According to ML-DD-RSH-CAM, Gd on the Ga site (GdGa) in ordered In$_{0.75}$Ga$_{0.25}$P in P-43m, No. 215 (remark: further charges may be stable; 4f levels left out) has an acceptor ionization energy (0/-1) of 2.12 eV.

According to ML-r²SCAN with hybrid band edges, the Hf$_{0.8}$Al$_{0.2}$O$_{1.9}$/InGaAs$_2$ interface (remark: a learned potential made the glass; this method failed a lab check) has a ΔE$_c$ (Hf$_{0.8}$Al$_{0.2}$O$_{1.9}$ relative to InGaAs$_2$) of 2.98 eV.

At the ML-r²SCAN+rVV10 level, (H$_3$O)$_2$H$_2$P$_2$O$_6$ in Pccn, No. 56 shows a hole effective mass m$_p$* of 5.8 mₑ.

According to ML-HSE06, amorphous S$_{0.29}$As$_{0.25}$Ge$_{0.21}$Si$_{0.21}$Se$_{0.04}$ (remark: a learned potential made the glass) has an estimated band gap excluding tail states of 2.00 eV.